# Surrogate-model predictions

Calculations on the (11-20) surface of LaMg6B4 (P-6m2) with ML-RPBE yield an adsorption energy of OH by RPBE of -2.04 eV.

Calculations on Li2Sb2(C2O4)F6 (C2/c) with ML-r2SCAN (remark: without LO-TO splitting) yield a top optical phonon of 1731 cm-1.

Calculations on Ba2Zn(BO3)2 (C2/m) with ML-r2SCAN yield a shear modulus of 36.2 GPa.

Calculations on diamond-structured C(110) with a Ga(010) overlayer with ML-r2SCAN+rVV10 with HSE06 band edges yield an electron barrier of 4.10 eV.

Calculations on P2_1/m Nb2Se3(10-1) deposited on R-3 ZnSnF6(01-12) with ML-r2SCAN+rVV10 (remark: this method failed a lab check) yield a work of separation of 0.33 J/m².

With ML-HSE06, on the structure from r2SCAN+D4, we obtain for SbIF2 (Pca21) an electronic permittivity in HSE06 of 3.64.

Calculations on Pd and Se on each other's sites in VPd5Se (P4/mmm) (charge: 0) with ML-r2SCAN+rVV10 yield an energy to exchange two nearby atoms of 1.49 eV.

Calculations on a Ga0.875In0.125Sb/InP0.8125As0.1875 heterostructure (substrate: GaSb(110)) with ML-HSE06+SOC (remark: this method failed a lab check) yield a hole barrier from the first layer into the second of 0.85 eV.

Calculations on Sb54As16Te30 glass with ML-r2SCAN+rVV10 (remark: a learned potential made the glass) yield a density of 5.96 g/cm³.

Calculations on Si44W20H28C8 glass (ρ = 1.993 g/cm³) with ML-r2SCAN+rVV10 (remark: a learned potential made the glass) yield a Young's modulus of 101 GPa.

Calculations on CoMo2S4 (C2/m) with ML-r2SCAN yield a plasma frequency of 1.49 eV.

Calculations on the (001) surface of Ca2Ga2GeO7 (P2_1) (from the bulk band edges) with ML-r2SCAN yield an ionization energy of 6.69 eV.